Predictions of a model fitted to DFT for known or invented materials (not first-principles results)

With ML-r2SCAN with HSE06 band edges, we obtain for La5Si3/6H-SiC(0001) (remark: this method failed a lab check) a hole injection barrier of 2.1 eV. With ML-r²SCAN, we obtain for Nb8Ni2C [C2/m] a S-wave velocity V_S of 2.9 km s⁻¹. Calculations on LaLuRuO6 [P312] with ML-r²SCAN yield a smallest principal Drude plasma energy ħω_p of 1.0 eV. Calculations on SrPt4In6 [I-42m] with ML-r²SCAN yield a R at λ = 450 nm of 56 %. Calculations on Ti9Si7 [P-1] with ML-r²SCAN yield a spectral width of the hyperbolic regime of 0.00 eV. Calculations on Mg8Zn2In [Immm] with ML-r²SCAN yield a plasma frequency along the direction where it is highest of 6.2 eV. Calculations on PdAs2O6 [P-31m] (at T = 300 K) with ML-r²SCAN yield a phonon thermal diffusivity D_ph of 8 mm²/s. Calculations on RbNd2AgS4 [Cmcm] with ML-r2SCAN+rVV10 yield a stiffness matrix element C13 of 31 GPa.